Ac3InS6 (Cmc21), (110) surface, from the bulk band edges by ML-r2SCAN -> ionization potential 5.76 eV
Ba4Se3S (R32), Se on Ba's site by ML-r2SCAN+rVV10 with HSE06 band edges (remark: further charges may be stable) -> (+1/0) level relative to the valence band maximum 0.63 eV
orthorhombic Li₂ZnBr₄ (Cmmm, No. 65), O dopant on a Br site by ML-DD-RSH-CAM (remark: further charges may be stable) -> (0/-1) level relative to the valence band maximum 2.35 eV
corundum-structured gallium oxide (011̄2) covered by rhodium(001) by ML-r2SCAN+rVV10 (remark: this method failed a lab check) -> work of interfacial separation per unit area 2.04 J/m^2
zirconium dihydride (101) [I4/mmm]/Ag₂BaSnSe₄(010) [I222] junction by ML-r2SCAN+rVV10 (remark: this method failed a lab check) -> interface separation energy 1.07 J/m^2
L21 Co₂TaGa, (210) facet by ML-RPBE -> RPBE-calculated hydrogen adsorption energy ΔE_H* -0.69 eV
Ti6V4As2O27 (Fm-3m) by ML-r2SCAN (remark: without LO-TO splitting) -> highest-frequency Γ mode without LO–TO splitting 991 cm-1
GaN/In0.0625Al0.0625Ga0.875N on Al0.1875Ga0.8125N(10−10) by ML-HSE06 + SOC (remark: this method failed a lab check) -> hole barrier from the first layer into the second layer -0.04 eV
tetragonal SrTa₄Cd₂ (I4/mmm, No. 139) by ML-PBEsol + SOC -> bulk resistivity at room temperature 41.7 μΩ cm
tetragonal MgIn₂SnAs₄ (I4̄2m, No. 121), (102) facet by ML-r2SCAN -> ionization potential 5.22 eV
a-(HfO₂)₀.₄₁₆(Nb₂O₅)₀.₂₀₁(Al₂O₃)₀.₁₄₁(WO₃)₀.₂₄₂ by ML-r2SCAN+rVV10 (remark: a learned potential made the glass) -> Young's modulus 82 GPa
rhombohedral Sr₆CdTi(BO₃)₆ (R3̄, No. 148) by ML-r2SCANh -> static k value 12.4
cubic Zn₃BeSe₄ (P4̄3m, No. 215), Li dopant on a Be site by ML-r2SCAN with HSE06 band edges (remark: further charges may be stable) -> (0/-1) level relative to the valence band maximum 0.18 eV
P-1 HfZrO4(001) [baddeleyite (001)] on C2/m MnPS3(001), fit 2 by ML-r2SCAN+rVV10 with HSE06 band edges -> hole barrier from the film into the substrate -1.21 eV
orthorhombic Ba₂VO₂N₂H (Pnma, No. 62) by ML-HSE06 -> predicted bandgap energy 3.90 eV
K3B6H12Se4Br (P63mc) by ML-r2SCAN -> m_h* 10.6 m_e
orthorhombic SmCo₂RuSi₂ (Cmmm, No. 65) by ML-r2SCAN -> bulk elastic modulus 171 GPa
amorphous Y45S30Ti25 oxynitride with 6% N by ML-r2SCAN (remark: a learned potential made the glass) -> per-atom formation energy -3.03 eV atom⁻¹
tetragonal Ca₄Ir₃Cu (I4/mmm, No. 139) by ML-r2SCAN -> ħω_p 4.28 eV
scandium monosulfide (100) [Fm3̄m] contact on As₂SO₆(001) [P2₁2₁2] by ML-r2SCAN+rVV10 with HSE06 band edges (remark: this method failed a lab check) -> n-SBH 1.65 eV
Nb2Co3 (R-3m) by ML-HSE06+D3 -> predicted bandgap energy 0.00 eV
hexagonal Co(OH)Cl (P6₃mc, No. 186) by ML-r2SCAN+U+rVV10 -> m_e* 20.9 m_e
monoclinic Cu₃CoNb₂O₉ (P2₁, No. 4), Co–Nb antisite pair, charge: 0 by ML-r2SCAN+U -> energy cost of swapping two nearby atoms 0.74 eV
orthorhombic RbSr₂SbO₅ (Immm, No. 71) by ML-r2SCAN -> bulk elastic modulus 91 GPa